Estimates, from a fitted model

Columns: ML-estimated shear modulus [GPa]; ML-estimated enthalpy of formation [eV/atom]
BaSi$_2$Ir$_2$: 61 -0.85
TiZnN: 95 -1.05
Nb$_5$B$_2$Te (#140): 111 -0.59
Nb$_6$Cu$_2$Ru$_2$Rh: 76 -0.20
CrN$_{12}$: 6.6 0.56
Sr$_{15}$VSi$_9$NiB: 24.5 -0.47
Ag$_{1.74}$Pt$_{0.26}$O: 13.0 -0.24
Ge$_3$Ir$_7$: 90 -0.18
VZrInC: 84 -0.60
LaPtCu4: 35.9 -0.34
Al$_{0.8}$Co$_{6.32}$Mo$_{0.704}$W$_{0.176}$ (#221): 93 -0.08
BiTeAsS$_2$ (#160): 18.4 -0.24
SrMn$_3$Au$_2$: 33.5 -0.33
Co0.97Ni1.03Pt11: 75 -0.03
Sc$_2$Fe$_3$Si$_3$O$_{12}$ (#230): 73 -2.86
Zr2Ni0.74Fe0.26: 24.5 -0.32
BGaSe$_4$Au$_4$O$_{17}$: 16.7 -0.85
Sr$_3$Al$_5$: 29.1 -0.27
Nb$_{3.8}$Ge$_{0.2}$: 40.5 -0.08
C$_{0.97}$Cd$_{0.03}$: 148 0.12
Nb$_2$Ge$_{0.4}$As$_{0.6}$C: 116 -0.70
Al$_{0.624}$Co$_{6.32}$Ga$_{0.176}$W$_{0.88}$: 97 -0.09
Ho$_2$BeCr$_2$Co$_2$C$_5$: 90 -0.34
YbGaTi$_3$O$_9$: 86 -3.25
Sm2SrAl2Te7: 18.8 -1.28
Nd$_3$CoO$_6$: 58 -3.14
Hf$_{11}$Al$_3$C$_4$N$_4$: 133 -1.24
Y$_{0.85}$Tm$_{0.15}$: 25.0 -0.08
Be$_{0.8}$Cu$_{0.2}$O: 106 -2.64
LaAlAu (P63/mmc): 29.9 -0.74
Sn2Ge: 27.8 0.01
Cs3Ca3MoF15: 16.4 -3.48